Surrogate-model predictions for real and hypothetical materials.

Compound; Space group; Case; Theory; Remark; Result
amorphous Ta0.6Dy0.4O2.1 on 1L-WSe2; -; -; ML-r2SCAN with hybrid band edges; "a learned potential made the glass; this method failed a lab check; 4f levels left out"; electron barrier 1.1 eV
GdBr3O9; P21/c; -; ML-r2SCAN; -; predicted band gap 4.3 eV
LaBiSbI3; R-3m; -; ML-r2SCAN+rVV10; -; predicted band gap 0.7 eV
Rb2ZnSnS4; I-42m; (110) surface; ML-r2SCAN; -; ionization potential 3.6 eV